# A fitted model's guesses (not calculations)

Calculations on a CaCd2P2(0001)/LaP(100) heterostructure with ML-r2SCAN+rVV10 with HSE06 band edges yield a valence offset (film less substrate) of 0.0 eV.
With ML-r2SCAN+rVV10 with HSE06 band edges, we obtain for P42/mnm TiO2(110) on I4/mmm K2HgO2(001) a valence offset (film less substrate) of -2.2 eV.
With ML-r2SCAN+rVV10 with HSE06 band edges, we obtain for a BiOBr(001)/CaTe(100) heterostructure a valence offset (film less substrate) of -3.1 eV.
Calculations on a MnTe(10-12)/KTaO3(100) heterostructure with ML-r2SCAN+rVV10 with HSE06 band edges yield a valence offset (film less substrate) of 3.2 eV.
Calculations on a MgBr2(0001)/Ca4Sb2O(001) heterostructure with ML-r2SCAN+rVV10 with HSE06 band edges yield a valence offset (film less substrate) of -4.3 eV.
Calculations on a LiH(100)/BaSnO3(110) heterostructure with ML-r2SCAN+rVV10 with HSE06 band edges yield a valence offset (film less substrate) of 2.0 eV.
Calculations on a MgCN2(11-20)/TlCl(100) heterostructure with ML-r2SCAN+rVV10 with HSE06 band edges yield a valence offset (film less substrate) of -0.3 eV.
Calculations on Fm-3m Li2Se(111) on Fd-3m CoCr2O4(110) with ML-r2SCAN+rVV10 with HSE06 band edges yield a valence offset (film less substrate) of 0.7 eV.
Calculations on R-3c AlF3(10-14) on P-4m2 Ga2AsP(100) [zincblende (110)] with ML-r2SCAN+rVV10 with HSE06 band edges yield a valence offset (film less substrate) of -7.0 eV.
Calculations on a ZnAl2Se4(100)/InP(110) heterostructure with ML-r2SCAN+rVV10 with HSE06 band edges yield a valence offset (film less substrate) of -0.9 eV.
Calculations on a MgSiAs2(100)/Ba2ZrO4(110) heterostructure with ML-r2SCAN+rVV10 with HSE06 band edges yield a valence offset (film less substrate) of 2.7 eV.
Calculations on a Rb2HgO2(110)/SrS(100) heterostructure with ML-r2SCAN+rVV10 with HSE06 band edges yield a valence offset (film less substrate) of -1.1 eV.